## melt-quenched amorphous Te-Ag-Ti (27 at.% Ag and 17 at.% Ti, balance Te)
ML-r2SCAN+rVV10 results
remark: a learned potential made the glass
per-atom formation energy: -0.17 eV/atom

## beryllium cadmium selenide Be₂CdSe₃ (Cc, No. 9), antisite Se on the Cd sublattice
ML-r2SCAN+rVV10 with HSE06 band edges results
remark: further charges may be stable
(+1/0) CTL above the VBM: 0.69 eV

## LaₓY₁₋ₓGaO₃ (x = 0.5)/SrTiₓGe₁₋ₓO₃ (x = 0.75) interface, strained to GdScO₃ (001)
an ML model of a dielectric-dependent hybrid with spin–orbit coupling results
remark: this method failed a lab check
valence band offset (first layer relative to the second layer): -0.29 eV

## LaPd3 on InP(001)
ML-r2SCAN results
energy per unit interface area: -0.16 J/m2

## lithium magnesium fluoride Li₂MgF₄ (R-3, No. 148)
ML-HSE06 results
high-frequency dielectric constant: 1.86

## Mn-Be-Al-Mo compound Mn₄BeAl₂Mo₃ (P6₃/mcm, No. 193)
ML-PBEsol results
shear modulus μ: 97 GPa

## C₄H₁₄Br₄N₂Sn (P2₁/c, No. 14)
ML-r2SCAN+rVV10 results
hole effective mass mp*: 3.6 mₑ

## film of a-Y₀.₆Dy₀.₄O₁.₅ on Ga₂AsSb
ML-r2SCAN with hybrid band edges results
remark: a learned potential made the glass; this method failed a lab check; 4f levels left out
ΔEc (insulator minus the semiconductor): 2.21 eV

## Cr (110)/NbO (110) (niobium monoxide type)
ML-r2SCAN+rVV10 results
remark: this method failed a lab check
separation work: 3.38 J/m2

## CuSbS₂ (Pnma, No. 62), F on the S site, in the growth limit that most favours this defect
ML-r2SCAN+rVV10 with HSE06 band edges results
remark: further charges may be stable
formation energy for EF in the middle of the band gap: 1.19 eV

## amorphous Si82Mg18 oxide
an ML model of a learned potential results
density: 2.28 g/cm3

## Zn5Fe2N4 (Fmmm)
ML-r2SCAN results
formation enthalpy: 0.02 eV/atom